Output of a DFT surrogate for materials that may not exist (not calculations).

Ni4Al3 (I4/mmm), (103) surface by ML-RPBE → ΔE_Cl (RPBE) -1.20 eV
BiCeSrKO$_6$ (P-1) by ML-r²SCAN → CBM effective mass 2.61 m₀
Fe5Mg2Pt (I4/mmm) by ML-r²SCAN → bulk modulus B$_0$ 124 GPa
SnLaCa (I4/mmm) by ML-r²SCAN → predicted VBM–CBM gap 0.00 eV
Os (0001)/BeO (10−10) by ML-r2SCAN+rVV10 with HSE06 band edges → Schottky barrier height for electrons 5.64 eV
Al$_2$Sc$_8$N$_5$O (P321) by ML-r²SCAN → bulk modulus B$_0$ 145 GPa
V$_2$MgAg$_2$BaO$_8$ (P-3), lithium-on-magnesium substitution by ML-DD-RSH-CAM (remark: further charges may be stable) → (+1/0) CTL above the VBM 0.86 eV
CsRbHfO3 (P21/m) by ML-HSE06 → predicted VBM–CBM gap 4.84 eV
non-crystalline (MgO)$_{0.718}$(Al$_2$O$_3$)$_{0.212}$(Sc$_2$O$_3$)$_{0.071}$ by ML-r²SCAN (remark: a learned potential made the glass) → predicted electronic band gap taking tail states into account 3.71 eV
Bi$_2$Ba$_3$Se$_6$ (R-3m), neutral bismuth vacancy, Bi-rich by ML-r2SCAN+rVV10 → defect formation enthalpy ΔH$_f$ 2.85 eV
PdBi$_2$/1L-GaSe contact by ML-r2SCAN+rVV10 with HSE06 band edges (remark: this method failed a lab check) → Schottky barrier height for electrons 0.51 eV
Sr3Y7 (C2/m) by ML-r²SCAN → predicted VBM–CBM gap 0.00 eV